Machine-learning estimates, not calculations

Within ML-estimated HSE06 hybrid DFT, the Mn_La–Si_O pair in A-type lanthanum oxide (remark: shallow levels aren't counted) is found to have a charge-state transition level (6+/7+) referenced to the VBM of 0.46 eV.

O on N's site next to interstitial Li in h-BN (P63/mmc) was studied in estimated HSE06 hybrid DFT (remark: shallow levels aren't counted), where its charge-state transition level (+/2+) referenced to the VBM equals 2.46 eV.

F migration by the vacancy mechanism in TiO2 (P42/mnm) (rutile, on O's site, paired with a vacancy of O, charge +1) was studied in surrogate r2SCAN meta-GGA, where its migration barrier equals 1.74 eV.

Within ML-HSE06 hybrid DFT, the Ti_Ca–Be_i pair in calcium fluoride (Fm-3m, #225) (remark: shallow levels aren't counted) is found to have a charge-state transition level (0/+) referenced to the VBM of 6.83 eV.

Fe on Ga's site next to P on Ga's site in beta-Ga2O3 (C2/m) was studied in ML-predicted HSE06 hybrid DFT, where its binding energy E_b (energy cost of separating the pair) for Fe_Ga^{-} + P_Ga^{2+} → (Fe_Ga-P_Ga)^{+} equals 1.01 eV.

Within ML-predicted HSE06 hybrid DFT, the S_N–V_N pair in wurtzite gallium nitride is found to have a binding energy E_b (energy cost of separating the pair) for S_N^{+} + V_N^{-} → (S_N-V_N)^{0} of 1.03 eV.

The S_C–Cl_i pair in 4H-silicon carbide was studied in ML-estimated HSE06 hybrid DFT (remark: shallow levels aren't counted), where its charge-state transition level (-/0) referenced to the VBM equals 2.91 eV.

The B_Si–O_i pair in low quartz (silica) was studied in estimated HSE06 hybrid DFT, where its binding energy E_b (energy cost of separating the pair) for B_Si^{-} + O_i^{2-} → (B_Si-O_i)^{3-} equals -1.65 eV.

Within ML-estimated HSE06 hybrid DFT, the B_Si–Be_Si pair in zinc-blende Si0.5Ge0.5 (an ordered alloy) is found to have a binding energy E_b (energy cost of separating the pair) for B_Si^{-} + Be_Si^{2-} → (B_Si-Be_Si)^{3-} of -0.69 eV.

The Nb_Hf–N_i pair in polar orthorhombic hafnium oxide (Pca2_1, #29) was studied in ML-predicted HSE06 hybrid DFT (remark: shallow levels aren't counted), where its charge-state transition level (-/0) under the CBM equals 2.01 eV.

The F_O–Re_Al pair in alpha-alumina was studied in ML-estimated HSE06 hybrid DFT (remark: shallow levels aren't counted), where its charge-state transition level (4+/5+) referenced to the VBM equals 0.31 eV.

Within ML-r2SCAN meta-GGA, Cl migration by the vacancy mechanism in Ge (Fd-3m) (diamond-cubic, on Ge's site, paired with a vacancy of Ge, charge +1) is found to have a migration barrier of 1.93 eV.

The W_In–V_P pair in zinc-blende indium phosphide was studied in ML-estimated HSE06 hybrid DFT, where its binding energy E_b (energy cost of separating the pair) for neutral defects equals 1.62 eV.

Within ML-HSE06 hybrid DFT, the Ag_Si–Ni_i pair in diamond cubic silicon (Fd-3m, #227) (remark: shallow levels aren't counted) is found to have a charge-state transition level (0/+) referenced to the VBM of 0.2 eV.

The C_Mg–Ga_Mg pair in periclase (magnesium oxide) was studied in ML-predicted HSE06 hybrid DFT, where its binding energy E_b (energy cost of separating the pair) for C_Mg^{2+} + Ga_Mg^{+} → (C_Mg-Ga_Mg)^{3+} equals -0.1 eV.

The K_B–Li_B pair in zinc-blende boron arsenide was studied in ML-HSE06 hybrid DFT (remark: shallow levels aren't counted), where its charge-state transition level (-/0) referenced to the VBM equals 0.79 eV.

Within ML-predicted HSE06 hybrid DFT, the Ta_Zr–Zn_Hf pair in ordered Hf0.5Zr0.5O2 (Pc, #7) (an ordered alloy) is found to have a binding energy E_b (energy cost of separating the pair) for Ta_Zr^{+} + Zn_Hf^{2+} → (Ta_Zr-Zn_Hf)^{3+} of 0.07 eV.

The N_As–Ta_Ga pair in ZB gallium arsenide was studied in ML-estimated HSE06 hybrid DFT (remark: shallow levels aren't counted), where its charge-state transition level (0/+) referenced to the VBM equals 0.66 eV.

Within ML-HSE06 hybrid DFT, the Mg_Zn–Cl_i pair in wurtzite zinc oxide is found to have a binding energy E_b (energy cost of separating the pair) for neutral defects of 0.13 eV.

Within ML-estimated HSE06 hybrid DFT, the C_N–Be_i pair in wurtzite aluminum nitride is found to have a binding energy E_b (energy cost of separating the pair) for Fermi energy at mid-gap of 2.19 eV.

The As_C–Cu_i pair in cubic diamond (carbon) was studied in ML-HSE06 hybrid DFT, where its binding energy E_b (energy cost of separating the pair) for neutral defects equals 2.6 eV.

Within ML-r2SCAN meta-GGA, migration of the Pd interstitial in monoclinic zirconia (P2_1/c, #14) (+1 charge state) is found to have a migration barrier of 2.75 eV.

The C_Be–F_i pair in wurtzite beryllium oxide was studied in ML-estimated HSE06 hybrid DFT (remark: shallow levels aren't counted), where its charge-state transition level (5-/4-) under the CBM equals 0.66 eV.

The Ag_Si–F_O pair in hafnium silicate (I4_1/amd, #141) was studied in ML-HSE06 hybrid DFT, where its binding energy E_b (energy cost of separating the pair) for neutral defects equals 6.52 eV.